Machine-learning estimates, not calculations

Crystal  Symmetry  System  Functional  Remark  Result
bulk 2H-WSe2  -  Sc_W-Sn_W complex  ML-estimated HSE06  shallow levels aren't counted  +1/0 thermodynamic level (from VBM) 0.02 eV
hafnon, HfSiO4  -  nearest-neighbour pair of W on the Si sublattice and substitutional Ag on the Hf site  ML-estimated HSE06  -  fixed-charge binding energy (q = -5) -1.2 eV
bixbyite In2O3  Ia-3  F_i-Ni_i complex  ML-estimated HSE06  -  binding energy (positive if they attract) (F_i(0) + Ni_i(+2) → F_i–Ni_i(+2)) 0.2 eV
rock-salt MgO  -  complex of the Fe_Mg substitutional defect and one Co atom in an interstitial position at nearest-neighbour separation  ML-HSE06  shallow levels aren't counted  charge transition level (-1/-2) below the conduction band minimum 0.23 eV
ZrO2  P21/c  Au migration by the interstitial mechanism, monoclinic, charge +2  ML-r2SCAN  -  rate-limiting migration barrier 3.21 eV
h-BN  P63/mmc  nearest-neighbor pair of substitutional Al on the B sublattice and Ag at a B site  ML-estimated HSE06  shallow levels aren't counted  +1/0 ionization level above the VBM 0.58 eV
zinc-blende BAs  -  Mg on B's site next to N on As's site  ML-HSE06  -  binding energy (positive if they attract) (Fermi level at the conduction band's bottom) 1.3 eV
wurtzite ZnO  P63mc  interstitial chromium paired with a fluorine atom at an interstitial site  surrogate HSE06  -  association energy for Cr_i(+2) + F_i(0) → Cr_i–F_i(+2) 1.57 eV
anatase TiO2  -  complex of the F-on-O substitution and the Zn-on-Ti substitution at nearest-neighbour separation  ML-predicted HSE06  -  pair binding energy for a Fermi level at the host's own trapped hole's level 0.24 eV
CaF2  Fm-3m  Y on Ca's site next to interstitial vanadium (V, which isn't a vacancy)  estimated HSE06 hybrid DFT  shallow levels aren't counted  transition level above valence band (+2/+1) 6.79 eV
La2O3  -  interstitial Pd atoms [0], hexagonal  ML-estimated r2SCAN  -  rate-limiting migration barrier 0.66 eV
3C-SiC  -  Pt_C substitution beside beryllium in place of one silicon atom  ML-estimated HSE06  -  E_B (neutral) 4.46 eV
zinc-blende CdTe  -  P_i(-1)  estimated r2SCAN  -  activation energy for migration 0.71 eV
diamond-cubic Ge  Fd-3m  extra, interstitial Cr atom beside substitutional Sb on the Ge sublattice  surrogate HSE06  -  binding energy (attraction positive) for Sb_Ge(+1) + Cr_i(+1) → Sb_Ge–Cr_i(+2) -0.18 eV
wurtzite GaN  P63mc  Ta on the Ga site beside a Ge_Ga substitution  estimated HSE06  -  binding energy (positive if they attract) (Ge_Ga(+1) + Ta_Ga(+2) → Ge_Ga–Ta_Ga(+3)) -0.88 eV
bixbyite Sc2O3  -  nearest-neighbor pair of interstitial Cu and Ga at a Sc site  ML-estimated HSE06  -  binding energy of the -3 complex 0.27 eV
β-Ga2O3  -  substitutional Ti on the Ga site next to the F_i defect  ML-estimated HSE06  -  complex binding energy, Ti_Ga(+1) + F_i(0) → Ti_Ga–F_i(+1) 0.25 eV
rutile SnO2  -  Si_i^0  surrogate r2SCAN  -  migration barrier 0.8 eV
polar orthorhombic HfO2  -  single Be atom replacing Hf and a vacancy on the Hf sublattice side by side  surrogate HSE06  shallow levels aren't counted  -4/-6 level below the conduction band minimum 3.57 eV
zinc-blende GaAs  -  Cd on Ga's site next to Cu on Ga's site  estimated HSE06  shallow levels aren't counted  transition level above valence band (0/-1) 0.12 eV
alpha-Al2O3  -  Ca-on-Al substitution paired with one P atom in place of a host O atom at nearest-neighbour distance  surrogate HSE06  -  stabilization energy of the pair in Ca_Al(-1) + P_O(0) → Ca_Al–P_O(-1) 0.17 eV
rhombohedral LaAlO3  R-3c  single Al atom replacing La paired with the W-on-Al substitution at nearest-neighbour distance  estimated HSE06  shallow levels aren't counted  thermodynamic charge transition level (+2/+1) from the valence band 3.44 eV
α-quartz GeO2  -  nearest-neighbour pair of the C-on-O substitution and a single Li atom replacing Ge  surrogate HSE06  shallow levels aren't counted  +3/+2 transition level relative to the CBM (downward) 3.48 eV
crystalline InGaZnO4, with Ga and Zn ordered in rows  -  Ta substituting for Ga in the first coordination shell of substitutional K on the Zn site  ML-estimated HSE06  shallow levels aren't counted  ε(+3/+2) above the valence band maximum 0.03 eV
molybdenite (MoS2)  P63/mmc  Ti-on-Mo substitution with Y substituting for Mo as its nearest neighbour  ML-HSE06  shallow levels aren't counted  -2/-3 thermodynamic level (from VBM) 1.25 eV
ZnTe  -  interstitially diffusing Ru carrying total charge 0, zinc-blende  ML-estimated r2SCAN  -  migration barrier 0.86 eV
CuAu-I ordered InGaAs2  P-4m2  complex of a K atom occupying an In site and P replacing an In atom, an ordered alloy  ML-estimated HSE06  -  defect-pair binding energy for K_In(-1) + P_In(+2) → K_In–P_In(+1) 1.17 eV
wurtzite AlN  -  B on Al's site next to Nb on Al's site  ML-HSE06  shallow levels aren't counted  -1/-2 charge-state transition energy above the VBM 5.47 eV
diamond (C)  -  nearest-neighbor pair of a V_C vacancy and substitutional boron on the carbon sublattice  ML-predicted HSE06  -  energy gain upon B_C(-1) + v_C(+2) → B_C–v_C(+1) 3.79 eV
ZrSiO4  I41/amd  As_O substitutional defect adjacent to the W-on-Si substitution  ML-HSE06  shallow levels aren't counted  charge transition level (0/-1) below the conduction band minimum 1.69 eV
litharge-type SnO  -  1NN complex of interstitial Cu with a single Zn atom replacing Sn  ML-predicted HSE06  -  binding energy (positive if they attract) (Fermi level at the valence band's top) 0.3 eV
silicon  -  K_Si-W_Si pair  ML-predicted HSE06  -  binding energy of the -1 complex 2.26 eV